A fitted model's guesses:

We ran ML-r²SCAN+rVV10 on ML bismuth oxyiodide in contact with cadmium (10-10) and found that its unrelaxed work of separation W_sep is 0.30 J m⁻². When SiTe3RuPt3Pb2 in P-3m1 is calculated with ML-r²SCAN+rVV10, the bulk modulus B_0 is 84 GPa.